Estimates for ideal, clean interfaces

formula, method, remark, ideal work of separation [J/m^2]
P63/mcm Ti5Si3(10-10) on Fd-3m C(110), ML-estimated r²SCAN+rVV10, this method failed a lab check: work of separation, 5.88
Pbam Ru5Si3(010) on P6/mmm TaB2(0001), ML-estimated r²SCAN+rVV10, -, 5.25
mullite-type Bi2Al4O9(010)/orthorhombic perovskite sodium magnesium fluoride (001), ML-estimated r²SCAN+rVV10, -, 0.32
chromium(110) on top of B-ended dimolybdenum boride (001) (CuAl2 type), ML-estimated r²SCAN+rVV10, "this method has passed no lab check, and failed one on pairs that react", 4.91
cubic Pd3Sn(100)/hexagonal hafnium(0001), ML-estimated r²SCAN+rVV10, -, 5.18
I-42d CuInS2(101) on Fd-3m Si(100), ML-estimated r²SCAN+rVV10, -, 1.45
Pm-3m NdCd(100) on Fm-3m RbBr(100), ML-estimated r²SCAN+rVV10, this method failed a lab check: work of separation, 0.36
rhombohedral diyttrium carbide (0001)/NaTl-type LiGa(111), ML-estimated r²SCAN+rVV10, -, 1.36